At the ML-r²SCAN level, Cs2AgNbS4 (space group #70) shows a r2SCAN high-frequency relative permittivity of 3.9.